Estimated by a model fitted to DFT

compound & method & remark & ideal work of separation [J m⁻²] \\
\hline
R-3m Ti5Al2C3(0001) on R-3c Al2O3(0001) & ML-predicted r²SCAN+rVV10 & this method failed a lab check: work of separation & 2.06 \\
Pd(001) on ZrO2(100) (polar orthorhombic hafnia structure) & ML-predicted r²SCAN+rVV10 & this method failed a lab check: a work of adhesion's change between two substrates & 1.35 \\
Cmcm YGe(001) on Cmcm YSi(010) & ML-predicted r²SCAN+rVV10 & - & 1.77 \\
orthorhombic Y3Ge4(001) deposited on trigonal titanium diselenide (0001) & ML-predicted r²SCAN+rVV10 & - & 1.2 \\